Properties predicted by machine learning for known or invented materials (not calculations):

| Compound | Method | Remark | Electron Schottky barrier [eV] |
|---|---|---|---|
| cubic PtAl (110) on top of monoclinic Ga2Se3 (010) | ML-r2SCAN+rVV10 with HSE06 band edges | this method failed a lab check | 1.03 |